Approximate values from a learned model for real and hypothetical materials (not calculations).

When V2Se2O9 (Cc) is calculated with ML-r²SCAN, the high-frequency relative permittivity is 5.14.
When Rb2CuAs (Cmcm) is calculated with ML-HSE, the high-frequency relative permittivity is 5.49.
We ran ML-r²SCAN on KCs2ErH6 (C2) and found that its high-frequency relative permittivity is 2.95.
When RaPtTeO6 (P312) is calculated with ML-HSE06, on the structure from r2SCAN, the optical dielectric constant ε_∞ calculated with HSE06 is 3.76.
We ran ML-HSE06, on the structure from r2SCAN on Na2PtO3 (Fddd) and found that its optical dielectric constant ε_∞ calculated with HSE06 is 4.36.
We ran ML-r²SCAN on LiRhO2 (R-3m) and found that its high-frequency relative permittivity is 6.51.
When Sc15Si5Ag5Se21S14 (C2/m) is calculated with ML-HSE, the high-frequency relative permittivity is 6.75.
We ran ML-HSE on KGaO2 (R3) and found that its high-frequency relative permittivity is 2.71.
When CaPuN2 (R-3m) is calculated with ML-r2SCANh, the high-frequency relative permittivity is 8.7.
When Hf3Mg7Sn4N14 (P2_1) is calculated with ML-r²SCAN, the high-frequency relative permittivity is 5.48.
We ran ML-r²SCAN on Cs8Dy2MgCd2Te10 (P1) and found that its ε_∞ (r2SCAN) is 4.51.
We ran ML-r²SCAN on CsVWO6 (Pmmn) and found that its high-frequency relative permittivity is 4.32.
We ran ML-PBEsol+U on NaCd2AlO4 (Pmn2_1) and found that its high-frequency relative permittivity is 3.79.
We ran ML-HSE on NaAc3CdO6 (P2/m) and found that its high-frequency relative permittivity is 3.86.
We ran ML-r2SCAN and r2SCAN+rVV10 on Mg4O3S (P-4m2) and found that its high-frequency relative permittivity is 3.19.
When Cs2SrSiO4 (P2_1/m) is calculated with ML-HSE, the high-frequency relative permittivity is 2.82.
We ran ML-r²SCAN on Mg3Al2Rh2S9 (P-3m1) and found that its ε_∞ (r2SCAN) is 6.37.
We ran ML-r2SCAN+rVV10 and PBEsol+U on Rb2KPaS4 (P2/m) and found that its high-frequency relative permittivity is 4.66.
We ran ML-r2SCAN+U and HSE06 on MgW2O6 (P3) and found that its high-frequency relative permittivity is 7.36.
When Rb2Mg(CO3)2 (R-3m) is calculated with ML-r²SCAN, the ε_∞ (r2SCAN) is 2.51.
We ran ML-r²SCAN on SrSi2Au2O8 (Pnma) and found that its high-frequency relative permittivity is 3.57.
We ran ML-HSE on Ca2MoF8 (C2/m) and found that its high-frequency relative permittivity is 2.30.
We ran ML-r²SCAN on Hf2Ge6MoF24 (P-1) and found that its ε_∞ (r2SCAN) is 2.63.
When SrCeMnCrO6 (Pc) is calculated with ML-r2SCAN+U and HSE06, the high-frequency relative permittivity is 5.80.
We ran ML-PBEsol+U on LaMoO4 (C2/c) and found that its high-frequency relative permittivity is 5.20.
When Na2SnSe3 (Cc) is calculated with ML-HSE, the high-frequency relative permittivity is 4.59.
We ran ML-r²SCAN on KLaW2O8 (I-4) and found that its ε_∞ (r2SCAN) is 3.59.
When Zr2(OH)3Cl (P2_1/m) is calculated with ML-r2SCAN+rVV10 and HSE06, the high-frequency relative permittivity is 4.15.
When CaLaMgMn2Nb3O13 (P21) is calculated with ML-HSE, the high-frequency relative permittivity is 4.51.
We ran ML-r2SCANh on SrAu2O4 (I4_1/a) and found that its high-frequency relative permittivity is 5.43.
We ran ML-r²SCAN on Ag4HgSi2S7 (Cc) and found that its high-frequency relative permittivity is 6.47.
When ZnHfTa2O8 (C2/c) is calculated with ML-HSE06, on the structure from B3LYP, the optical dielectric constant ε_∞ calculated with HSE06 is 4.37.